Surrogate-model predictions

SrPd2 (100) [Fd-3m]/NdB3O6 (10-1) [C2/c] stack by estimated r²SCAN+rVV10 (remark: this method failed a lab check: work of separation) => W_sep 1.18 J/m^2
YPt2 (111) [Fd-3m]/Sr3SiO5 (110) [P4/ncc] stack by estimated r²SCAN+rVV10 (remark: this method failed a lab check: work of separation) => W_sep 2 J/m^2
Ru (0001) [P6_3/mmc]/IrSb3 (110) [Im-3] stack by estimated r²SCAN+rVV10 (remark: this method failed a lab check: work of separation) => W_sep 2.68 J/m^2
Co2B (101) [I4/mcm]/HfTe2 (0001) [P-3m1] stack by estimated r²SCAN+rVV10 => W_sep 0.97 J/m^2
MgB2 (10-11) [P6/mmm]/LuRh2 (110) [Fd-3m] stack by estimated r²SCAN+rVV10 => W_sep 3.45 J/m^2
CaMg2N2 (10-11) [P-3m1]/ZnO2H2 (101) [P2_12_12_1] stack by estimated r²SCAN+rVV10 => W_sep 0.84 J/m^2
NiAl (110)/X1 oxyorthosilicate-type La2SiO5 (−101) interface by estimated r²SCAN+rVV10 (remark: this method failed a lab check: a work of adhesion's change between two substrates) => W_sep 1.25 J/m^2
R-3m Bi(01-12) on P6/mmm HfB2(11-20) by estimated r²SCAN+rVV10 => W_sep 1.97 J/m^2
P63/mmc Be(10-11) on Fm-3m NaBr(110) by estimated r²SCAN+rVV10 (remark: this method failed a lab check: work of separation) => W_sep 0.38 J/m^2
Au (100) [Fm-3m]/GaAs (100) [F-43m] stack by estimated r²SCAN+rVV10 (remark: this method failed a lab check: work of separation) => W_sep 1.62 J/m^2
I4/mmm Ba3In2O6(001) on R-3m AgInO2(01-12) by estimated r²SCAN+rVV10 => W_sep 0.88 J/m^2
P63/mmc Pr(0001) on Fm-3m Co2MnSi(110) by estimated r²SCAN+rVV10 => W_sep 3.07 J/m^2
Co2MnGa (110) [Fm-3m]/LaPd3 (111) [Pm-3m] stack by estimated r²SCAN+rVV10 => W_sep 3.07 J/m^2
SrRuO3 (010) [Pnma]/CrB4 (101) [Pnnm] stack by estimated r²SCAN+rVV10 => W_sep 3.35 J/m^2
Pbcn V2C(010) on P6/mmm SrPd5(11-21) by estimated r²SCAN+rVV10 => W_sep 3.84 J/m^2
P43212 Y2Ge2O7(001) on I41/a HfGeO4(001) by estimated r²SCAN+rVV10 => W_sep 1.35 J/m^2